formula, symmetry, system, theory, remark, result
amorphous As40Sb8Se48S4, -, -, an ML model of a learned potential, -, mass density (ρ) 4.37 g/cm³
IrO6Sr2Ta, I-43m, interstitial H (H_i), ML-HSE06, further charges may be stable, (0/+1) donor level above the valence band 2.21 eV